Neural-network predictions for real and hypothetical materials.

When Bi2I3Br3O2 (space group No. 136) is calculated with ML-r2SCAN+U+rVV10, the shear modulus of elasticity is 10 GPa.
We ran ML-DFT-r2SCAN on KNbTe2 (space group No. 194) and found that its shear modulus of elasticity is 31 GPa.